Properties predicted by machine learning for possibly hypothetical materials.

ML-r²SCAN+rVV10 with HSE06 band edges run on KYS2(10-14) (R-3m) on AlInP2(112) (P-4m2) [zincblende (110)] finished: conduction offset (film less substrate) = 0.05 eV
ML-r²SCAN+rVV10 with HSE06 band edges run on Ge(110) (Fd-3m) on ZrS3(001) (P2_1/m) finished: conduction offset (film less substrate) = 0.21 eV
ML-r²SCAN+rVV10 with HSE06 band edges run on Ba2PbO4(112) (I4/mmm) on CdTe(100) (F-43m) finished: conduction offset (film less substrate) = -0.51 eV
ML-r²SCAN+rVV10 with HSE06 band edges run on CdCl2(0001) (R-3m) on ZnO(10-10) (P6_3mc) finished: conduction offset (film less substrate) = 0.15 eV
ML-r²SCAN+rVV10 with HSE06 band edges run on R-3m Sr3P2O8(0001) on P21/c Ba3As14(010) finished: conduction offset (film less substrate) = 4.59 eV
ML-r²SCAN+rVV10 with HSE06 band edges run on P21/c XeF4(100) on F-43m GaSb(111)A finished: conduction offset (film less substrate) = 1.25 eV
ML-r²SCAN+rVV10 with HSE06 band edges run on ZnO(10-10) (P6_3mc) on SiC(110) (F-43m), coincidence cell 4 finished: conduction offset (film less substrate) = -1.01 eV
ML-r²SCAN+rVV10 with HSE06 band edges run on ZnGeN2(010) (Pna2_1) on BaWO4(101) (I4_1/a) finished: conduction offset (film less substrate) = -0.75 eV
ML-r²SCAN+rVV10 with HSE06 band edges run on Ba3In2O6(001) (I4/mmm) on TeO2(100) (P4_12_12), coincidence cell 2 finished: conduction offset (film less substrate) = -1.64 eV
ML-r²SCAN+rVV10 with HSE06 band edges run on SnS(100) (Pnma) on Mg2Ge(110) (Fm-3m), coincidence cell 2 finished: conduction offset (film less substrate) = -0.01 eV
ML-r²SCAN+rVV10 with HSE06 band edges run on P42/nmc HfO2(001) on P-4m2 Ga2AsP(001) [zincblende (100)] finished: conduction offset (film less substrate) = 0.21 eV
ML-r²SCAN+rVV10 with HSE06 band edges run on MgWO4(010) (P2/c) on SrCO3(101) (Pnma) finished: conduction offset (film less substrate) = -1.99 eV
ML-r²SCAN+rVV10 with HSE06 band edges run on Cmc21 Bi2GeO5(110) on P4/nmm SnO(001) finished: conduction offset (film less substrate) = 1.49 eV
ML-r²SCAN+rVV10 with HSE06 band edges run on SrCl2(111) (Fm-3m) on Mg2Sn(110) (Fm-3m) finished: conduction offset (film less substrate) = 1.57 eV
ML-r²SCAN+rVV10 with HSE06 band edges run on Ba2Bi2O5(100) (P2_1/c) on Tb2O2Te(101) (I4/mmm) (remark: 4f levels left out) finished: conduction offset (film less substrate) = -0.86 eV
ML-r²SCAN+rVV10 with HSE06 band edges run on TlInTe2(110) (I4/mcm) on PbTe(100) (Fm-3m) finished: conduction offset (film less substrate) = 0.53 eV